{"formula": "(701) Ni3Ge4 surface", "sg": "#71", "xc": "ML-r2SCAN", "work function [eV]": 4.66}
{"formula": "Bi4Ru2N2O17", "sg": "#113", "xc": "ML-r²SCAN+U, with HSE06's ε∞", "static dielectric constant ε0": 25.8}
{"formula": "GaAl3N4", "sg": "P-43m", "case": "Al migration by the vacancy mechanism, charge: 3, path: the easiest", "xc": "ML-HSE06 on a learned potential's paths", "migration barrier [eV]": 2.40}
{"formula": "(01-12) Ba3MgTa2O9 surface", "sg": "#164", "xc": "ML-r2SCAN", "ionization energy [eV]": 5.63}
{"formula": "(110) Cu3Rh2C2 surface", "sg": "#139", "xc": "ML-r2SCAN", "work function [eV]": 4.76}
{"formula": "(0001) KLiCeBr6 surface", "sg": "#163", "xc": "ML-r²SCAN+rVV10", "E_surf [J m-2]": 0.16}
{"formula": "Ba4MgS5", "sg": "Immm", "case": "(011) surface, from the bulk band edges", "xc": "ML-r2SCAN", "ionization energy [eV]": 4.45}
{"formula": "β-Y2O3–β-(AlxGa1−x)2O3 (x = 0.125) heterointerface, (001) orientation, at the in-plane lattice constant of β-Al1.25Ga0.75O3", "xc": "an ML model of a dielectric-dependent hybrid with spin–orbit coupling", "remark": "this method failed a lab check", "electron barrier from β-Y2O3 into β-Al0.25Ga1.75O3 [eV]": -1.57}
{"formula": "KNaCa2HF5", "sg": "Pnma", "case": "(102) surface", "xc": "ML-r2SCAN", "ionization energy [eV]": 4.89}
{"formula": "Ag3As2O7", "sg": "#15", "xc": "ML-r2SCAN", "average electron effective mass [m₀]": 3.4}
{"formula": "AgMo(PO4)F2", "sg": "#14", "xc": "ML-HSE06", "estimated band gap [eV]": 2.10}
{"formula": "(10-14) TaTiV4C2 surface", "sg": "#167", "xc": "ML-r2SCAN", "r²SCAN adsorption energy of CH3 [eV]": -0.70}
{"formula": "NaBa2ReN4", "sg": "#11", "xc": "ML-r2SCAN", "modulus of rigidity (G) [GPa]": 28.7}
{"formula": "SbGaZn2", "sg": "#65", "xc": "ML-r2SCAN", "room-temperature resistivity [μΩ·cm]": 23.5}
{"formula": "SrZn2Si2O7", "sg": "#63", "case": "Li_Sr defect", "xc": "ML-r²SCAN with HSE06 band edges", "remark": "further charges may be stable", "trap level Et − Ev (0/−1) [eV]": 1.54}
{"formula": "amorphous Ge28Ga11Si9Se52", "xc": "an ML model of a learned potential", "mass density [g/cm³]": 4.38}
{"formula": "Na3BaFeN3", "sg": "P4/mmm", "xc": "ML-r2SCAN", "formation enthalpy [eV atom⁻¹]": -0.32}
{"formula": "GaAs1−xPx (x = 0.875)–Si0.21875Ge0.71875Sn0.0625 heterointerface, (110) orientation, at the in-plane lattice constant of GaAs", "xc": "ML-HSE06 with spin–orbit coupling", "remark": "this method failed a lab check", "electron barrier from GaAs0.125P0.875 into Si0.21875Ge0.71875Sn0.0625 [eV]": -0.17}
{"formula": "SrSnSiS4", "sg": "C2/c", "xc": "ML-r²SCAN+rVV10", "B0 [GPa]": 33.6}
{"formula": "AlSi2ON3", "sg": "#11", "xc": "ML-r2SCAN", "static dielectric constant ε0": 7.3}
{"formula": "Mg8ZnSiIr5Ru2", "sg": "#15", "xc": "ML-r2SCAN", "formation enthalpy [eV atom⁻¹]": -0.36}
{"formula": "La(111) on Sr-ended SrSnO3(010) (orthorhombic perovskite structure)", "xc": "ML-r²SCAN+rVV10 with HSE06 band edges", "barrier height ΦBn [eV]": -0.22}
{"formula": "As-Se-Te glass (39 at.% Se and 21 at.% Te, balance As)", "xc": "ML-r²SCAN+rVV10", "remark": "a learned potential made the glass", "E-modulus [GPa]": 16.4}
{"formula": "Ba3(UO2)2(As2O7)(AsO4)2", "sg": "C2/c", "xc": "ML-r2SCAN", "hole effective mass [m₀]": 13.0}
{"formula": "GaAs1−xSbx (x = 0.3125)–GaAs1−xPx (x = 0.375) heterointerface, (110) orientation, at the in-plane lattice constant of GaAs", "xc": "ML-HSE06 with spin–orbit coupling", "remark": "this method failed a lab check", "hole barrier from GaAs0.6875Sb0.3125 into GaAs0.625P0.375 [eV]": 0.61}
{"formula": "MgZnSn", "sg": "F-43m", "case": "(210) surface", "xc": "ML-r2SCAN", "E_surf [J m-2]": 0.81}
{"formula": "ordered Hf0.75Zr0.125Ti0.125", "sg": "#38", "xc": "ML-r2SCAN", "B0 [GPa]": 106}
{"formula": "Pb(111)–ZnGa2O4(001) interface", "xc": "ML-r²SCAN+rVV10 with HSE06 band edges", "barrier height ΦBn [eV]": 0.74}
{"formula": "CuPt2GaO6", "sg": "#2", "xc": "ML-r²SCAN+U+rVV10", "estimated band gap [eV]": 0.67}
{"formula": "Al10Ni2Ir7Pt", "sg": "P1", "xc": "ML-PBEsol", "room-temperature resistivity [μΩ·cm]": 15.1}
{"formula": "Rh/AlP(110)", "xc": "ML-r2SCAN", "γ_int [J m-2]": -0.82}
{"formula": "(001) Mg4WN4Cl2 surface", "sg": "#11", "case": "from the bulk band edges", "xc": "ML-r²SCAN+rVV10", "ionization energy [eV]": 6.16}